Estimated by a model fitted to DFT

## hafnium oxide (space group Pca21), vanadium diffusing interstitially, polar orthorhombic, q=0
surrogate r2SCAN results
migration barrier: 2.26 eV

## wurtzite GaN (space group P63mc), Sn atom occupying a Ga site paired with a Cr atom at an interstitial site
ML-predicted HSE06 results
reaction energy gain for Sn_Ga(+1) + Cr_i(0) → Sn_Ga–Cr_i(+1): 0.15 eV